Cd2 Ge1's ML-estimated elastic constant C11 is 88 GPa.
Pr1 Sn1's ML-estimated elastic constant C11 is 111 GPa.